Output of a DFT surrogate for known or invented materials (not first-principles results):

Calculations on the MoTe$_2$ monolayer/Mo(111) interface with ML-r2SCAN+rVV10 with HSE06 band edges (remark: this method failed a lab check) yield an electron barrier of 0.63 eV.